PtO2(O2) (C2/m, no. 12), Pt-on-O antisite (Pt_O), in the growth environment that most promotes this defect by ML-r2SCAN with HSE06 band edges (remark: further charges may be stable) => formation energy at the VBM for charge state +2 1.13 eV
C-type Dy2O3, O-site P (P_O), in the growth environment that most promotes this defect by ML-r2SCAN with HSE06 band edges (remark: further charges may be stable) => formation energy at the VBM for charge state +2 -1.83 eV
RaGaF5 (C2221, no. 20), Ra-site vacancy (V_Ra), in the growth environment that most promotes this defect by ML-r2SCAN with HSE06 band edges (remark: further charges may be stable) => formation energy at the VBM for charge state +2 3.32 eV
Ge(SeO3)2 (Pa-3, no. 205), O-site Sn (Sn_O), in the growth environment that most promotes this defect by ML-r2SCAN with HSE06 band edges (remark: further charges may be stable) => formation energy at the VBM for charge state +2 0.00 eV